ML estimates for known or invented materials (not calculations).

ML-r2SCAN gives Mo1 Pt3 Si4 (Pnma) a plasma frequency of 3.11 eV. ML-r2SCAN predicts that CaCo2Ga3 (P-1) has a plasma frequency of 1.91 eV. ML-r2SCAN predicts that YPd3Al2 (P63/mmc) has a plasma frequency of 5.07 eV. ML-r2SCAN predicts that ordered Hf0.75Zr0.125Ti0.125 (Amm2) has a plasma frequency of 3.26 eV.